# Predictions of a model fitted to DFT for known or invented materials (not first-principles results)

crystal, space group, case, functional, remark, result
Ag4RuP10, R3m, (11-20) surface, ML-DFT-r2SCAN, -, surface energy 0.7 J/m²
quartz-type GeO₂(0001) with a CuZn(110) overlayer, -, -, ML-r²SCAN+rVV10 with HSE06 band edges, -, electron barrier 0.5 eV
Ga₀.₃₇₅Al₀.₆₂₅Sb/AlSb heterojunction on a (001) GaSb substrate, -, -, ML-HSE06 + spin-orbit coupling, this method failed a lab check, hole barrier from the first layer into the second 0.2 eV
Os(0001) on Mg-ended KMgF3(001) (cubic perovskite structure), -, -, ML-r²SCAN+rVV10 with HSE06 band edges, -, electron barrier 5.1 eV
Bi₃Fe₂GaO₉ (bismuth iron gallium oxide), #9, -, ML-r²SCAN+U, -, bulk modulus 98 GPa
amorphous 61.3Ta₂O₅-22.6SiO₂-16.1TiO₂ (mol%), -, -, ML-r²SCAN+rVV10, a learned potential made the glass, formation energy -3.0 eV/atom
largely disordered Zr₃Cr electrode on HfO₂, -, -, ML-DFT-r2SCAN, a learned potential made the glass; this method failed a lab check, effective work function 3.6 eV
Ta10TiGe6B, P3m1, -, ML-DFT-PBEsol, -, formation energy -0.5 eV per atom
Cu(111) on Mg2SiO4(100) (olivine structure), -, -, ML-r²SCAN+rVV10 with HSE06 band edges, -, electron barrier 3.6 eV
CaNTe4, P2/m, -, ML-DFT-HSE06, -, predicted band gap 0.0 eV
GaAlI₄ (gallium aluminum iodide), #15, -, ML-r²SCAN+rVV10, -, bulk modulus 10 GPa
intermetallic NaIrIn₅(1 0 0) surface, #123, -, ML-DFT-r2SCAN, -, work function 3.8 eV